Approximate values from a learned model (not simulated directly):

InGeSbO6 (P-31c)
functional: ML-r2SCAN+rVV10
predicted bandgap energy: 2.49 eV

Ag2SiS3 (Cmc21), (100) surface
functional: ML-r²SCAN
ionization potential: 5.94 eV